Machine-learning estimates, not calculations

surrogate r²SCAN+rVV10 run on PtCoO2 (01-12)/HfTe3 (001) finished: work of separation = 0.89 J/m²
surrogate r²SCAN+rVV10 run on TiSi2 (111) (Fddd)/Ta2Ni (211) finished: work of separation = 4.65 J/m²
surrogate r²SCAN+rVV10 run on P63/mmc BaAgSb(0001) on C2/c Nb2O5(100) finished: work of separation = 0.78 J/m²
surrogate r²SCAN+rVV10 run on Sc(0001) on GaPO4(01−12) (berlinite structure) (remark: this method failed a lab check: a work of adhesion's change between two substrates) finished: work of separation = 2.92 J/m²
surrogate r²SCAN+rVV10 run on Im-3m W(110) on Pnma Sb2S3(100) (remark: this method failed a lab check: work of separation) finished: work of separation = 2.39 J/m²
surrogate r²SCAN+rVV10 run on Fm-3m Al(111) on Fm-3m VH2(111) finished: work of separation = 1.81 J/m²
surrogate r²SCAN+rVV10 run on Au(111) on B-ended ZrB2(0001) (aluminium diboride structure) (remark: this method has passed no lab check, and failed one on pairs that react) finished: work of separation = 2.75 J/m²
surrogate r²SCAN+rVV10 run on CaCd2P2 (0001)/Ac2O3 (0001) finished: work of separation = 1.24 J/m²